Estimates, from a fitted model

Columns: ML-estimated volume per atom [Å³]; ML-estimated Debye temperature Θ_D [K]; ML-estimated Young's modulus [GPa]; ML-estimated melting point [K]; ML-estimated total thermal conductivity [W/(m K)]
Ni3Rh14, 13.36, 455, 320, 1845, 90
Ga0.9Hg0.1Sb0.95Te0.05, 28.8, 243, 72, 870, 4.27
SrPdF6, 13.29, 273, 53, 857, 1.39
H4IWBrO6, 13.64, 210, 30, 550, 1.15
Ce6Pd2Pb3Se16, 25.8, 197, 65, 1432, 0.67
YTb3ZnP4O13, 13.29, 430, 120, 1616, 2.07
P212121 Cs1.7Rb0.3ZnSi3Se8, 29.8, 165, 26, 945, 0.63
Rb2Cu3Se4O12, 15.67, 243, 40, 884, 1.76
Ta2N5F11, 16.01, 177, 21, 404, 1.51
La4Ag16Sn2Au2O21, 15.22, 236, 70, 1243, 0.81
Immm SrLa2C2O8, 13.32, 406, 110, 1665, 1.67
Mn5Si4Cl2O12, 13.15, 474, 100, 1507, 2.53
Er2BiSe4, 26.4, 198, 69, 1632, 1.61
P42/n NdP4Os4, 15.98, 324, 220, 2002, 7.8
Ta4SrTe4, 26.0, 173, 65, 1725, 1.73
Rb4Zr6Cu6SnSb14, 27.2, 199, 55, 1262, 4.88
RbGa3Se2S6F6, 20.6, 232, 35, 690, 1.04
NaEuTi2C2SO9, 12.81, 393, 90, 1216, 2.04
Ba4P2Se9, 30.1, 185, 38, 1305, 0.89
Ag2Si6H18TeS3, 14.80, 218, 18, 416, 1.38
ScNdFe4, 16.05, 319, 110, 1430, 11.3
ZnAg2Cl4, 24.1, 130, 16, 545, 0.382
CaY2Ge3O10, 13.19, 453, 130, 1739, 2.60
P-1 Se2Ru3C9O9, 17.71, 225, 23, 712, 4.27